A fitted model's guesses (not first-principles results)

Calculations on V2Ag2CO2F9 (P21) with ML-r²SCAN (remark: without LO-TO splitting) yield an ω_max(Γ) of 1938 cm^-1.
Calculations on LuNdO3 (R3c) with ML-r²SCAN (remark: without LO-TO splitting) yield an ω_max(Γ) of 621 cm^-1.
Calculations on LiSr₂Ca(B₂O₅)(BO₃) (#146) with ML-r²SCAN (remark: without LO-TO splitting) yield an ω_max(Γ) of 1327 cm^-1.
With ML-r²SCAN, we obtain for Ca₂YAgF₈ (#12) (remark: without LO-TO splitting) an ω_max(Γ) of 458 cm^-1.
Calculations on CdI₂ (#186) with ML-r2SCAN+rVV10 (remark: without LO-TO splitting) yield an ω_max(Γ) of 150 cm^-1.
Calculations on Cs2NaLaF6 (Fm-3m) with ML-r²SCAN (remark: without LO-TO splitting) yield an ω_max(Γ) of 431 cm^-1.
With ML-r²SCAN, we obtain for Zn₇Ag₁₀SbAs₇ (#6) (remark: without LO-TO splitting) an ω_max(Γ) of 226 cm^-1.
Calculations on AgZn₂InS₄ (#121) with ML-r2SCAN+rVV10 (remark: without LO-TO splitting) yield an ω_max(Γ) of 333 cm^-1.
With ML-r²SCAN, we obtain for V₂Zn₄CdSeO₁₃ (#1) (remark: without LO-TO splitting) an ω_max(Γ) of 913 cm^-1.
With ML-r²SCAN, we obtain for LiAlSeS (I212121) (remark: without LO-TO splitting) an ω_max(Γ) of 437 cm^-1.
With ML-r²SCAN, we obtain for tremolite (Ca₂Mg₅Si₈O₂₂(OH)₂) (remark: without LO-TO splitting) an ω_max(Γ) of 3252 cm^-1.
With ML-r²SCAN, we obtain for LuWN₃ (#15) (remark: without LO-TO splitting) an ω_max(Γ) of 1027 cm^-1.
With ML-r2SCAN+rVV10, we obtain for Si₂Se₃S (#8) (remark: without LO-TO splitting) an ω_max(Γ) of 552 cm^-1.
With ML-r²SCAN, we obtain for AcGe₂ (#63) (remark: without LO-TO splitting) an ω_max(Γ) of 216 cm^-1.
Calculations on Ca₉La₃TaCrSb₁₀ (#2) with ML-r²SCAN (remark: without LO-TO splitting) yield an ω_max(Γ) of 215 cm^-1.
Calculations on BaZn₂N₂ (#164) with ML-r²SCAN (remark: without LO-TO splitting) yield an ω_max(Γ) of 449 cm^-1.
Calculations on Nb5Al6O21 (P21212) with ML-r²SCAN (remark: without LO-TO splitting) yield an ω_max(Γ) of 923 cm^-1.
Calculations on Sr2CrGeN4 (I-4) with ML-r²SCAN (remark: without LO-TO splitting) yield an ω_max(Γ) of 827 cm^-1.
Calculations on RuRh₄ (#87) with ML-r²SCAN (remark: without LO-TO splitting) yield an ω_max(Γ) of 224 cm^-1.
Calculations on Ra₂SnTeAs (#11) with ML-r2SCAN+rVV10 (remark: without LO-TO splitting) yield an ω_max(Γ) of 203 cm^-1.
With ML-r²SCAN, we obtain for Sr₃Ti₂O₇ (#60) (remark: without LO-TO splitting) an ω_max(Γ) of 792 cm^-1.
Calculations on Na₃Sr₂NpS₆ (#12) with ML-r2SCAN+rVV10 (remark: without LO-TO splitting) yield an ω_max(Γ) of 292 cm^-1.
With ML-r2SCANh, we obtain for Sr₃Hf₂O₇ (#6) (remark: without LO-TO splitting) an ω_max(Γ) of 786 cm^-1.
Calculations on CsK₂PdF₅ (#127) with ML-r²SCAN (remark: without LO-TO splitting) yield an ω_max(Γ) of 535 cm^-1.